These calculated values have been blurred a little, so none is exact

Within approximate HSE, a complex of Y substituting for Hf and B substituting for Si in zircon-type HfSiO4 is found to have an association energy for Fermi energy at the valence band edge (positive means attraction) of 0.36 eV.
A complex of F substituting for O and B substituting for Mg in rock-salt MgO was studied in approximate HSE (remark: B_Mg–F_O can rearrange into a lower defect; some electrons of B_Mg(-2) may be the host's own), where its association energy for B_Mg′′ + F_O• ⇌ (B_Mg-F_O)′ (positive means attraction) equals 1.8 eV.
Diffusion of interstitial Al in zinc-blende GaAs (F-43m) (triply positive) was studied in approximate HSE, where its migration barrier for 3D percolation equals 1.05 eV.
A complex of the O self-interstitial and the O self-interstitial in baddeleyite (ZrO2) was studied in approximate HSE, where its association energy for O_i× + O_i• ⇌ (O_i-O_i)• (positive means attraction) equals 0.33 eV.
Within approximate HSE, a complex of the H interstitial and a C vacancy defect in β-SiC is found to have an ε(+/0) − E_v of 2.42 eV.
Interstitial F next to interstitial H in wurtzite GaN (P63mc) was studied in approximate HSE (remark: F_i–H_i can rearrange into a lower defect; F_i can rearrange into a lower defect), where its association energy for neutral defects (positive means attraction) equals 3.74 eV.
Within approximate r²SCAN, diffusion of the Ga_C-Vac_C complex in diamond-cubic C (Fd-3m) (doubly negative, unpaired electrons: 1) (remark: r2SCAN's barrier changed by -0.39 eV from the smaller supercell to the larger, so it may not be converged in the cell's size) is found to have a migration barrier for 3D percolation of 8.62 eV.
Ti on Al's site next to Y on Al's site in α-Al2O3 (R-3c) was studied in approximate HSE, where its E_c − ε(−/2−) equals 0.2 eV.
A complex of Mg substituting for Ga and Ca substituting for Ga in monoclinic Ga2O3 was studied in approximate HSE (remark: the host may rearrange around Ca_Ga–Mg_Ga(+1)), where its association energy for Ca_Ga• + Mg_Ga× ⇌ (Ca_Ga-Mg_Ga)• (positive means attraction) equals 0.65 eV.
Within approximate HSE, a complex of Y substituting for Hf and Sr substituting for Hf in polar orthorhombic HfO2 (Pca2_1) is found to have an association energy for Sr_Hf× + Y_Hf′ ⇌ (Sr_Hf-Y_Hf)′ (positive means attraction) of 0.23 eV.
Within approximate HSE, a complex of N substituting for O and F substituting for O in rutile SnO2 (P4_2/mnm) (remark: F_O–N_O(+5) may not be converged; the host may rearrange around F_O–N_O(+5)) is found to have an ε(5+/+) − E_v of 1.16 eV.
Within approximate HSE, a complex of Ti substituting for In and Ga substituting for In in bixbyite In2O3 (Ia-3) is found to have an ε(2+/+) − E_v of 0.13 eV.
Within approximate HSE, Sn on Si's site next to interstitial H in α-quartz SiO2 (P3221) is found to have an ε(0/−) − E_v of 4.5 eV.
Mg on Sc's site next to a vacancy of O in cubic Sc2O3 (Ia-3) was studied in approximate HSE, where its association energy for Mg_Sc′ + Vac_O• ⇌ (Mg_Sc-Vac_O)× (positive means attraction) equals 0.77 eV.
Diffusion of interstitial Ge in fluorite-type CaF2 (Fm-3m) (net charge 0) was studied in approximate r²SCAN, where its migration barrier for 3D percolation equals 1.01 eV.
Within approximate HSE, Mo on W's site next to a vacancy of W in 2H-WSe2 (P63/mmc) is found to have an ε(0/−) − E_v of 0.49 eV.
Within approximate HSE, a complex of Ca substituting for Al and C substituting for N in wurtzite AlN (remark: C_N–Ca_Al(+4) may not be converged) is found to have an association energy for C_N••• + Ca_Al• ⇌ (C_N-Ca_Al)•••• (positive means attraction) of 3.34 eV.
Within approximate HSE, N on P's site next to Si on In's site in zinc-blende InP (F-43m) is found to have an association energy for neutral defects (positive means attraction) of -0.07 eV.
A complex of W substituting for Hf and La substituting for Hf in ordered Hf0.5Zr0.5O2 (Pc) (an ordered alloy) was studied in approximate HSE, where its ε(−/2−) − E_v equals 4.87 eV.
A complex of Si substituting for Y and F substituting for O in cubic Y2O3 was studied in approximate HSE, where its association energy for F_O• + Si_Y•• ⇌ (F_O-Si_Y)••• (positive means attraction) equals -0.18 eV.
Within approximate HSE, a complex of N substituting for O and F substituting for O in hexagonal La2O3 is found to have an association energy for F_O• + N_O′ ⇌ (F_O-N_O)× (positive means attraction) of 0.31 eV.
Within approximate r²SCAN, diffusion of interstitial Fe in α-quartz GeO2 (P3_121) (triply positive, unpaired electrons: 5) is found to have an E_m along [0 0 1] of 0.4 eV.
Within approximate HSE, a complex of P substituting for Ge and C substituting for Si in zinc-blende Si0.5Ge0.5 (an ordered alloy) (remark: C_Si–P_Ge(+1) can rearrange into a lower defect; C_Si(0) can rearrange into a lower defect) is found to have an association energy for C_Si× + P_Ge• ⇌ (C_Si-P_Ge)• (positive means attraction) of 0.17 eV.
Within approximate HSE, a complex of N substituting for Se and Li substituting for Zn in zinc-blende ZnSe (remark: the host may rearrange around Li_Zn–N_Se(+1)) is found to have an association energy for Li_Zn′ + N_Se′ + 3 h⁺ ⇌ (Li_Zn-N_Se)• (positive means attraction) of 0.87 eV.